Estimates for ideal, clean interfaces

## Ta4N5(100) on top of AuBr(001)
surrogate r2SCAN+rVV10 results
remark: this method failed a lab check: work of separation
work of separation: 1.49 J/m²

## ThIr5(10-10) on top of InPO4(010)
surrogate r2SCAN+rVV10 results
remark: this method failed a lab check: work of separation
work of separation: 2.38 J/m²

## Ti5Si3(10-10) on top of OsP2(010)
surrogate r2SCAN+rVV10 results
remark: this method failed a lab check: work of separation
work of separation: 3.8 J/m²

## Y2C(10-14) on top of Pd4Se(001)
surrogate r2SCAN+rVV10 results
work of separation: 3.94 J/m²

## tetragonal PbTiO3(100) on top of NbFeSb(110)
surrogate r2SCAN+rVV10 results
work of separation: 1.74 J/m²

## P63/mmc CrSb(10-10) on P-3m1 Co2AlSi2(0001)
surrogate r2SCAN+rVV10 results
work of separation: 2.03 J/m²

## Imm2 Cu2SnTe3(101) on P-6m2 TaN(11-20)
surrogate r2SCAN+rVV10 results
work of separation: 1.97 J/m²

## La(001)–MoO2(−101) (tugarinovite structure) interface
surrogate r2SCAN+rVV10 results
remark: this method has passed no lab check, and failed one on pairs that react
work of separation: 2.93 J/m²